Task: estimate the ML-r2SCAN+U+rVV10 shifted to the HSE06 gap result for MnCs$_2$Br$_6$ in Fm$\bar{3}$m.
Answer: direct optical absorption onset E$_{onset}$ at 1 μm⁻¹ 1.5 eV

Task: estimate the ML-r²SCAN result for Ru$_2$GeSb in Pmn2$_1$.
Answer: imaginary part of the interband dielectric function at 1.5 eV 17